Output of a DFT surrogate for possibly hypothetical materials (not calculations):

Na4NbO4 (space group I4/mmm) by ML-HSE06 => high-frequency dielectric constant 3.2
Sr4Ca8CeY3Ag16 (space group P-3m1) by ML-r2SCAN => plasma frequency 3.5 eV
HgAl4Sb4O (space group P1) by ML-r²SCAN+rVV10 (remark: without LO-TO splitting) => highest Γ-point phonon frequency 592 cm-1
β-AlGa0.5In0.5O3/β-AlGaO3 interface, strained to β-Ga2O3 (−201) by an ML model of a dielectric-dependent hybrid + spin-orbit coupling (remark: this method failed a lab check) => valence band lineup (β-AlIn0.5Ga0.5O3 measured from β-AlGaO3) 0.4 eV
BiInZn6Sr2Se12 (space group P2_1) by ML-r²SCAN+rVV10 => K_0 45 GPa
Mg3Si3Bi2Ir (space group I4/mcm), (321) surface plane by ML-RPBE => E_ads of CO (RPBE) -0.9 eV
Sn3PtS8 (space group P-4m2) by ML-r²SCAN+rVV10 => electron effective mass m* 0.5 m₀
Nb5Ta (space group P-3m1), (10-10) surface plane by ML-r²SCAN+rVV10 => electron work function 4.0 eV
HfLa2Li2Na6As6 (space group C2/m), (100) surface plane by ML-r2SCAN => surface energy γ 0.4 J m⁻²
Pnnm RuP2(101) on Pm-3m SrTiO3(100), fit 2 by ML-r²SCAN+rVV10 with HSE06 band edges => valence band lineup (RuP2 measured from SrTiO3) 2.4 eV
CdCa3In2Hf8Cu3Te6 (space group Cmmm) by ML-r2SCAN => predicted band gap 0.0 eV
Si2Mo3Se4O3 (space group C2/c), at a temperature of 300 K by ML-r²SCAN+rVV10 => κ_L (isotopically pure) 14 W/m·K
rhombohedral SnSb2Te4(0001) on top of orthorhombic MgSiN2(010) by ML-r²SCAN+rVV10 (remark: this method failed a lab check) => separation work 0.4 J m⁻²
Pt(001)/SiO2(101) (α-cristobalite structure) by ML-r²SCAN+rVV10 with HSE06 band edges => electron Schottky barrier 4.6 eV
HfIn2MgO6 (space group R3) by ML-r2SCAN => static k value 14
Pd10Ga2V8U3S2 (space group P4mm) by ML-r2SCAN => predicted band gap 0.0 eV